# A fitted model's guesses for materials that may not exist

Calculations on a Si channel with an a-Al0.6Zr0.4O1.7 dielectric with ML-r²SCAN with hybrid band edges (remark: a learned potential made the glass; this method failed a lab check) yield a ΔE_c (Al0.6Zr0.4O1.7 minus Si) of 1.4 eV.
With ML-r²SCAN with hybrid band edges, we obtain for a Si channel with an a-Ba0.6Ti0.4O1.4 dielectric (remark: a learned potential made the glass; this method failed a lab check) a ΔE_c (Ba0.6Ti0.4O1.4 minus Si) of 1.5 eV.
With ML-r²SCAN with hybrid band edges, we obtain for a monolayer WSe2 channel with an a-AlSmO3 dielectric (remark: a learned potential made the glass; this method failed a lab check; 4f levels left out) a ΔE_c (AlSmO3 minus WSe2) of 2.3 eV.
With ML-r²SCAN with hybrid band edges, we obtain for a Ga2AsP channel with an a-Al0.7Tm0.3O1.5 dielectric (remark: a learned potential made the glass; this method failed a lab check; 4f levels left out) a ΔE_c (Al0.7Tm0.3O1.5 minus Ga2AsP) of 1.8 eV.